# Predictions of a model fitted to DFT

Calculations on the La₀.₅Bi₀.₅Al₀.₇₅Sc₀.₂₅O₃–LaSc₀.₂₅Al₀.₇₅O₃ heterointerface on a (001) BaSn₀.₂₅Ti₀.₇₅O₃ substrate with an ML model of a dielectric-dependent hybrid with spin–orbit coupling (remark: this method failed a lab check) yield a hole barrier from La₀.₅Bi₀.₅Al₀.₇₅Sc₀.₂₅O₃ into LaAl₀.₇₅Sc₀.₂₅O₃ of 0.23 eV. Calculations on amorphous Ga₁₃Ge₆Sb₁₂Se₆₉ with an ML model of a learned potential yield a density of 4.67 g/cm^3. With ML-r2SCAN meta-GGA, we obtain for Ba₃TiO₅ (#161) an E_f of -3.14 eV atom⁻¹. Calculations on one gallium and one yttrium atom with their lattice sites swapped in Y₄Ga₃ (#191) (charge: 0) with ML-r2SCAN meta-GGA yield a ΔE for site exchange of a nearby atom pair of 2.59 eV. Calculations on Be6Zn9W2O21 (P-4) with ML-PBEsol+U (remark: without LO-TO splitting) yield a highest optical phonon frequency at Γ of 880 cm⁻¹. Calculations on the (100) surface plane of BiInSnO₆ (#102) with ML-r2SCAN meta-GGA yield an ionisation energy of 7.62 eV. With ML-r2SCAN meta-GGA, we obtain for VMnB (P-62m) a predicted energy band gap of 0.00 eV. With ML-r2SCAN meta-GGA, we obtain for Nb₂PdPt₉ (#123) a Drude plasma energy ħΩ_p of 3.16 eV. Calculations on an amorphous SiO₂/HfO₂ stack with an oxide layer whose cations are 75% indium and 25% tin with ML-r2SCAN meta-GGA (remark: a learned potential made the glass; this method failed a lab check; the HfO2 is largely crystalline) yield a change in threshold voltage of -0.126 V. Calculations on a neutral Ir vacancy (V_Ir) in iridium oxide (IrO₂) (#14) (at the Ir-rich extreme) with ML-r2SCAN meta-GGA yield a formation energy of 3.56 eV. With ML-r2SCAN+rVV10, we obtain for Pnma MoO3(100) on F-43m BeTe(110) (remark: this method failed a lab check) a work of interfacial separation of 0.46 J/m^2. Calculations on HfOSe (#12) (at a temperature of 300 K) with ML-r2SCAN+rVV10 yield a k_L (no isotope scattering) of 9.0 W/m·K. With ML-HSE06 with spin–orbit coupling, we obtain for the In₀.₂₅Ga₀.₇₅As₀.₁₈₇₅Sb₀.₈₁₂₅–Al₀.₁₈₇₅Ga₀.₈₁₂₅P₀.₀₆₂₅Sb₀.₉₃₇₅ heterointerface on a (001) In₀.₂₅Al₀.₇₅Sb substrate (remark: this method failed a lab check) an electron barrier from In₀.₂₅Ga₀.₇₅As₀.₁₈₇₅Sb₀.₈₁₂₅ into Al₀.₁₈₇₅Ga₀.₈₁₂₅P₀.₀₆₂₅Sb₀.₉₃₇₅ of 0.37 eV. With ML-r2SCAN+U+rVV10, we obtain for NaAg₂F₃ (#26) a bulk modulus B_0 of 68 GPa. With ML-r2SCAN+U+rVV10, we obtain for MnSnCl₄ (#15) a bulk modulus B_0 of 20.8 GPa. With ML-r2SCAN+rVV10, we obtain for Li₂O(111)/CuAlS₂(101) (remark: this method failed a lab check) a work of interfacial separation of 0.65 J/m^2.